Estimated by a model fitted to DFT

When Cu on Ce's site next to interstitial Cr in fluorite CeO2 is calculated with ML-predicted HSE06, the complex binding energy (EF at midgap, energy released on pairing) is 2.89 eV.
When a Nb–Zr defect pair (Nb_Zr–Zr_i) in zircon (ZrSiO4) is calculated with surrogate HSE06, the complex binding energy (Nb_Zr⁺ + Zr_i³⁺ -> (Nb_Zr-Zr_i)⁴⁺, energy released on pairing) is -0.1 eV.
We ran estimated HSE06 on Pd on Si's site next to Se on Si's site in diamond cubic Si in Fd-3m and found that its complex binding energy (Pd_Si⁰ + Se_Si²⁺ -> (Pd_Si-Se_Si)²⁺, energy released on pairing) is 1.06 eV.
We ran estimated HSE06 on a C–Ti defect pair (C_W–Ti_W) in 2H-tungsten diselenide and found that its complex binding energy (C_W⁰ + Ti_W⁰ -> (C_W-Ti_W)⁰, energy released on pairing) is 0.42 eV.
We ran ML-predicted HSE06 on an Ag–H defect pair (Ag_Ga–H_i) in monoclinic IGZO in P2/m (an ordered alloy) and found that its complex binding energy (neutral defects, energy released on pairing) is 3.02 eV.
We ran ML-predicted HSE06 on a Ga–Li defect pair (Ga_La–Li_i) in hexagonal lanthanum oxide and found that its complex binding energy (Ga_La⁺ + Li_i⁺ -> (Ga_La-Li_i)²⁺, energy released on pairing) is 0.42 eV.
We ran surrogate HSE06 on a S–C defect pair (S_O–C_i) in monoclinic hafnium oxide and found that its complex binding energy (S_O⁰ + C_i⁴⁺ -> (S_O-C_i)⁴⁺, energy released on pairing) is 0.97 eV.
When Mg on Ga's site next to interstitial Ni in β-Ga2O3 in C2/m is calculated with ML-predicted HSE06, the complex binding energy (neutral defects, energy released on pairing) is 3.2 eV.